These calculated values have been blurred a little, so none is exact.

The approximate HSE06 functional places the ε(0/1−) − E<sub>v</sub> for C<sub>N</sub>–B<sub>Si</sub> in sinoite (disilicon dinitride oxide) (remark: B_Si–C_N can rearrange into a lower defect) at about 1.5 eV.
For a system consisting of V<sub>O</sub>–W<sub>Hf</sub> in hafnium zirconate (#7, ordered alloy phase) (remark: some electrons of W_Hf–v_O(-3) may be the host's own), the approximate PBE0 ε(2−/3−) − E<sub>v</sub> is 4.92 eV.
The approximate HSE06 result for the ε(1−/2−) − E<sub>v</sub> of Al vacancy in θ-Al2O3 (C2/m) is about 2.11 eV.
Turning to O<sub>i</sub>–Ti<sub>Hf</sub> in monoclinic hafnium(IV) oxide (#14), the approximate r2SCAN ε(0/2−) − E<sub>v</sub> amounts to about 1.41 eV.
For Al on Y's site next to N on O's site in cubic Y2O3 (Ia-3), approximate HSE06 gives the ε(2+/0) − E<sub>v</sub> as about 2.1 eV.
Entry for La on Al's site next to Ti on Al's site in alpha-Al2O3 (R-3c): approximate PBE0 ε(3+/2+) − E<sub>v</sub> = 0.15 eV.
The approximate PBE0 functional places the ε(2+/0) − E<sub>v</sub> for V<sub>O</sub>–V<sub>Hf</sub> in zircon-type hafnium(IV) silicate (remark: the host may rearrange around v_Hf–v_O(+2)) at 1.5 eV.
When N<sub>O</sub>–N<sub>O</sub> in quartz (silicon(IV) oxide) (#154) (remark: the host may rearrange around N_O–N_O(+2)) is treated with approximate HSE06, the ε(2+/1+) − E<sub>v</sub> is 0.8 eV.
For a system consisting of the point defect F<sub>i</sub> in α-quartz silicon(IV) oxide (#154) (remark: F_i can rearrange into a lower defect), the approximate HSE06 ε(0/1−) − E<sub>v</sub> is 1.79 eV.
The approximate HSE06 prediction for the ε(0/1−) − E<sub>v</sub> of N<sub>Ge</sub>–C<sub>Ge</sub> in germanium is about 0.43 eV.
In this work, the ε(2+/1+) − E<sub>v</sub> for O<sub>i</sub>–Zr<sub>In</sub> in bixbyite diindium trioxide at the approximate PBE0 level is 1.17 eV.
In the case of a vanadium interstitial defect next to a gold substitutional in elemental silicon, the ε(0/1−) − E<sub>v</sub> from approximate HSE06 is 0.70 eV.
Q: What is the approximate PBE0 ε(0/1−) − E<sub>v</sub> for Ti<sub>Ga</sub>–Ca<sub>Ga</sub> in monoclinic gallium sesquioxide (remark: at or just beyond a band edge in HSE06)? A: about 4.95 eV.
